{"formula": "Ca18Sc9Ni2Pt4", "sg": "Immm", "xc": "ML-PBEsol", "ρ(300 K) [μΩ·cm]": 100}